Estimated by a model fitted to DFT

β-Ga2O3 [C2/m, No. 12], complex formed by a hafnium-for-gallium substitution and an iron-for-gallium substitution
functional: estimated hybrid DFT (HSE06)
binding energy E_b for Fe_Ga^{1-} + Hf_Ga^{1+} -> (Fe_Ga-Hf_Ga)^{0} (positive means attraction): 0.61 eV